Estimates for ideal, clean interfaces

- In2Si2O7(010)/BaMg2Bi2(0001) stack: ML-r²SCAN+rVV10 work of separation 2.08 J/m²
- Nb3Te(111)/Al(111) stack: ML-r²SCAN+rVV10 work of separation 3.27 J/m²
- YGe3(010)/Ti2InN(0001) stack: ML-r²SCAN+rVV10 work of separation 3.95 J/m²
- Ag(111)/ScB12(111) stack: ML-r²SCAN+rVV10 work of separation 2.42 J/m²
- V3B4(110)/Na(100) stack: ML-r²SCAN+rVV10 work of separation 1.38 J/m²
- KHgF3(110)/SiC2N4(110) stack: ML-r²SCAN+rVV10 work of separation 0.46 J/m²
- TiN(001) on N-ended Ta2N(11−21) (ε-Fe2N structure): ML-r²SCAN+rVV10 (remark: this method has passed no lab check, and failed one on pairs that react) work of separation 1.68 J/m²
- TiAl3(112)/hexagonal NbN(10-10) stack: ML-r²SCAN+rVV10 work of separation 2.64 J/m²
- YB6(111)/ε-GaSe(0001) stack: ML-r²SCAN+rVV10 (remark: this method failed a lab check: work of separation) work of separation 0.3 J/m²
- Pnna GeAsSe(001) on P63mc CuI(11-20): ML-r²SCAN+rVV10 work of separation 0.19 J/m²
- LiGa(111)/Er(0001) stack: ML-r²SCAN+rVV10 work of separation 1.78 J/m²
- ZrAl3(001)/ThTe(110) stack: ML-r²SCAN+rVV10 work of separation 1.83 J/m²
- Ce(001)–rock salt-type HfN(001) interface: ML-r²SCAN+rVV10 (remark: this method has passed no lab check, and failed one on pairs that react) work of separation 2.4 J/m²
- Fe3O4(111)/Ge(110) stack: ML-r²SCAN+rVV10 (remark: this method failed a lab check: work of separation) work of separation 1.31 J/m²
- LiZnN(100)/Ba2ZrS4(001) stack: ML-r²SCAN+rVV10 work of separation 0.83 J/m²
- HfN(100)/RbLaS2(10-11) stack: ML-r²SCAN+rVV10 (remark: this method failed a lab check: work of separation) work of separation 0.62 J/m²